Machine-learning estimates, not calculations

β-Ga2O3, nearest-neighbor pair of yttrium substituting for gallium and gallium in place of one oxygen atom; ML-HSE06; binding energy (positive if they attract) (Ga_O(+3) + Y_Ga(0) → Ga_O–Y_Ga(+3)) 0.24 eV
monoclinic HfO2, W substituting for Hf paired with a single Nb atom replacing Hf at nearest-neighbour distance; ML-estimated HSE06; binding energy (positive if they attract) (Fermi level at mid-gap) -0.11 eV
rutile SnO2, complex of a B_Sn substitution and a Mg_Sn substitution; surrogate HSE06 (remark: shallow levels aren't counted); position of the -2/-3 level above the VBM 2.11 eV
SiGe, ordered as zinc blende (the real alloy is random), Li on Ge's site next to interstitial O; ML-predicted HSE06 (remark: shallow levels aren't counted); transition level above valence band (-1/-2) 1.08 eV
zinc-blende BAs, In on B's site next to Ni on B's site; estimated HSE06 (remark: shallow levels aren't counted); thermodynamic charge transition level (+1/0) from the valence band 0.24 eV
orthorhombic NiSi, Pt_Si bound to a nearest-neighbour Si vacancy; ML-predicted r2SCAN; diffusion barrier 1.89 eV
wurtzite ZnO, N_O substitution paired with interstitial Ni; estimated HSE06; binding energy (positive if they attract) (N_O(0) + Ni_i(+2) → N_O–Ni_i(+2)) 0.49 eV
3C-SiC, Al_Si-N_C pair; surrogate HSE06; neutral-state association energy 2.94 eV
zinc-blende ZnS, substitutional Ti on the Zn sublattice paired with a missing S atom; ML-estimated HSE06; binding energy for all-neutral constituents 0.84 eV
m-ZrO2, Ag atom occupying a Zr site paired with Cl on the O site; ML-predicted HSE06; complex binding energy, Ag_Zr(-2) + Cl_O(+1) → Ag_Zr–Cl_O(-1) 1.67 eV
fluorite CaF2, Ta on Ca's site next to interstitial Li; ML-predicted HSE06; binding energy (positive if they attract) (Ta_Ca(-2) + Li_i(+1) → Ta_Ca–Li_i(-1)) 1.8 eV
hexagonal BN, extra Cu atom between lattice sites with the Ca-on-B substitution as its nearest neighbour; ML-predicted HSE06 (remark: shallow levels aren't counted); 0/-2 ionization level above the VBM 5.37 eV
β-Si3N4, As in place of one Si atom paired with substitutional Si on the N sublattice; surrogate HSE06 (remark: shallow levels aren't counted); ε(+3/+2) above the valence band maximum 0.02 eV
YOF (R-3m), migration of interstitial Ca, rhombohedral, charge +2; estimated HSE06; activation energy for migration 1.49 eV
rhombohedral LaAlO3, nearest-neighbor pair of Sc at a La site and P in place of one O atom; ML-HSE06; binding energy for P_O(+3) + Sc_La(0) → P_O–Sc_La(+3) 1.03 eV
wurtzite GaN, nearest-neighbor pair of a Cu interstitial and a Si_Ga substitution; ML-estimated HSE06 (remark: shallow levels aren't counted); ε(+2/0) − E_V 2.55 eV